Learned estimates of DFT results for known or invented materials:

| compound | space group | functional | result |
|---|---|---|---|
| V4GeCO14 | P212121 | ML-r2SCAN | V/N 14.6 A^3/atom |
| cesium silver bismuth bromide | C2 | ML-r2SCAN+rVV10 shifted to the HSE06 gap | Abbe's number 10.4 |
| TaPtGa | C2/m | ML-r2SCAN | VLT (10 nm film) 22.2 % |
| Ta4In3 | I41/acd | ML-r2SCAN | reflectivity for light of wavelength 550 nm 52.9 % |